Y4SiO8 (Pnma) was studied in ML-r2SCAN shifted to the HSE06 gap, where its direct absorption edge (α = 1 μm⁻¹) equals 6.2 eV. gadolinium iodide (GdI3) (R-3) was studied in ML-r2SCAN shifted to the HSE06 gap+SOC, where its direct absorption edge (α = 1 μm⁻¹) equals 3.3 eV. Cs3Ba4(GeO3)3Cl5 (P63mc) was studied in ML-r2SCAN shifted to the HSE06 gap, where its direct absorption edge (α = 1 μm⁻¹) equals 6.0 eV. yttrium tantalum molybdenum oxide (Y5TaMo2O16) (P2/c) was studied in ML-r2SCAN shifted to the HSE06 gap, where its direct absorption edge (α = 1 μm⁻¹) equals 4.0 eV. Within ML-r2SCAN+rVV10 shifted to the HSE06 gap, C10H20Cl3NbO2 (P-1) is found to have a direct absorption edge (α = 1 μm⁻¹) of 3.4 eV. Na2Ti3V(MoS4)6 (P1) was studied in ML-r2SCAN+U shifted to the HSE06 gap, where its direct absorption edge (α = 1 μm⁻¹) equals 1.3 eV. Ba4AsPBr2 (P2/m) was studied in ML-r2SCAN+rVV10 shifted to the HSE06 gap, where its direct absorption edge (α = 1 μm⁻¹) equals 1.7 eV. Within ML-r2SCAN+rVV10 shifted to the HSE06 gap, holmium aluminum chloride (HoAl3Cl12) (P3112) is found to have a direct absorption edge (α = 1 μm⁻¹) of 6.0 eV. Within ML-r2SCAN+U shifted to the HSE06 gap, lithium tungsten oxide (Li6W2O7) (P-1) is found to have a direct absorption edge (α = 1 μm⁻¹) of 2.0 eV. Within ML-r2SCAN+rVV10 shifted to the HSE06 gap, Ge3H7P3O3S (P21/c) is found to have a direct absorption edge (α = 1 μm⁻¹) of 4.2 eV. manganese zirconium oxide (Mn2ZrO6) (C2/m) was studied in ML-r2SCAN+U shifted to the HSE06 gap, where its direct absorption edge (α = 1 μm⁻¹) equals 3.4 eV. Au3(P2O7)2 (P-1) was studied in ML-r2SCAN+U shifted to the HSE06 gap, where its direct absorption edge (α = 1 μm⁻¹) equals 1.7 eV. KTiB2Se7 (C2) was studied in ML-r2SCAN+rVV10 shifted to the HSE06 gap, where its direct absorption edge (α = 1 μm⁻¹) equals 1.7 eV. Within ML-r2SCAN shifted to the HSE06 gap, lead tantalum molybdenum oxide (PbTa2MoO8) (Cmmm) is found to have a direct absorption edge (α = 1 μm⁻¹) of 2.1 eV. Within ML-r2SCAN+rVV10 shifted to the HSE06 gap, gadolinium tin bromide (Gd2SnBr2) (P-3m1) is found to have a direct absorption edge (α = 1 μm⁻¹) of 0.7 eV. Within ML-r2SCAN shifted to the HSE06 gap, SrTaSbO6 (P-31c) is found to have a direct absorption edge (α = 1 μm⁻¹) of 5.3 eV. C13H10F2N2O3 (P-1) was studied in ML-r2SCAN+rVV10 shifted to the HSE06 gap, where its direct absorption edge (α = 1 μm⁻¹) equals 3.6 eV. Within ML-r2SCAN shifted to the HSE06 gap, rubidium beryllium hydride (Rb3BeH5) (I4/mcm) is found to have a direct absorption edge (α = 1 μm⁻¹) of 4.7 eV. Within ML-r2SCAN+rVV10 shifted to the HSE06 gap, C15H9IMnO3 (P-1) is found to have a direct absorption edge (α = 1 μm⁻¹) of 3.3 eV. Within ML-r2SCAN+rVV10 shifted to the HSE06 gap, NbPO4F4 (C2/m) is found to have a direct absorption edge (α = 1 μm⁻¹) of 4.8 eV. potassium scandium selenide (KSc5Se8) (C2/m) was studied in ML-r2SCAN+rVV10 shifted to the HSE06 gap, where its direct absorption edge (α = 1 μm⁻¹) equals 2.3 eV. KTlSiSe3 (C2/m) was studied in ML-r2SCAN shifted to the HSE06 gap, where its direct absorption edge (α = 1 μm⁻¹) equals 2.8 eV. Within ML-r2SCAN shifted to the HSE06 gap, gallium chromium zirconium selenide (GaCr3ZrSe8) (R3m) is found to have a direct absorption edge (α = 1 μm⁻¹) of 1.2 eV. lead gallium uranium chloride (PbGa2UCl8) (P2/m) was studied in ML-r2SCAN+rVV10 shifted to the HSE06 gap, where its direct absorption edge (α = 1 μm⁻¹) equals 2.9 eV.